{"formula": "BL Hg3AsSe4I", "xc": "ML-r2SCAN+rVV10", "remark": "this method failed a lab check", "work of separation [J/m²]": 0.314}
{"formula": "bilayer FePHO3", "xc": "ML-r2SCAN+rVV10", "remark": "this method failed a lab check", "work of separation [J/m²]": 0.357}
{"formula": "BL GeSb2Te4", "xc": "ML-r2SCAN+rVV10", "remark": "this method failed a lab check", "work of separation [J/m²]": 0.328}
{"formula": "BL TaSe2", "xc": "ML-r2SCAN+rVV10", "remark": "this method failed a lab check", "work of separation [J/m²]": 0.359}
{"formula": "bilayer VSe3", "xc": "ML-r2SCAN+rVV10", "remark": "this method failed a lab check", "work of separation [J/m²]": 0.369}
{"formula": "BL TaSe2I2", "xc": "ML-r2SCAN+rVV10", "remark": "this method failed a lab check", "work of separation [J/m²]": 0.233}
{"formula": "SrCl2 homobilayer (parent space group 164)", "xc": "ML-r2SCAN+rVV10", "remark": "this method failed a lab check", "work of separation [J/m²]": 0.266}
{"formula": "BL MnI2", "xc": "ML-r2SCAN+rVV10", "remark": "this method failed a lab check", "work of separation [J/m²]": 0.198}
{"formula": "BL NbOsSe4", "xc": "ML-r2SCAN+rVV10", "remark": "this method failed a lab check", "work of separation [J/m²]": 0.366}
{"formula": "3R-TiSe2 bilayer", "xc": "ML-r2SCAN+rVV10", "remark": "this method failed a lab check", "work of separation [J/m²]": 0.329}
{"formula": "BL Nb2CS2", "xc": "ML-r2SCAN+rVV10", "remark": "this method failed a lab check", "work of separation [J/m²]": 0.384}
{"formula": "BL Ca(OH)2(H2O)", "xc": "ML-r2SCAN+rVV10", "remark": "this method failed a lab check", "work of separation [J/m²]": 0.580}